ML-DFT-r2SCAN predicts that a dilute Ge solute in Pd (space group Fm-3m) has an enthalpy of solution from the pure element of -1.45 eV.